Mn3NiGe3 (Pnma) was studied in ML-DFT (r2SCAN), where its magnetisation equals 0.939 T.